Machine-learning estimates, not calculations

[surrogate HSE06] monoclinic hafnium dioxide, Fe_Hf–Ta_Hf pair: binding energy E_b (positive if bound) for (Fe_Hf-Ta_Hf)[3-] formed from Fe_Hf[2-] + Ta_Hf[-] = -0.25 eV
[ML-estimated HSE06] α-Al2O3 (space group R-3c), Ag on Al's site next to Cu on Al's site (remark: shallow levels aren't counted): (+/0) donor level above the valence band = 0.57 eV
[estimated HSE06] 4H-silicon carbide, Be_C–F_C pair: binding energy E_b (positive if bound) for (Be_C-F_C)[0] formed from Be_C[-] + F_C[+] = 2.3 eV
[ML-predicted HSE06] baddeleyite (zirconium oxide), Cd_Zr–Oᵢ pair: binding energy E_b (positive if bound) for (Cd_Zr-Oᵢ)[+] formed from Cd_Zr[0] + Oᵢ[+] = 1.13 eV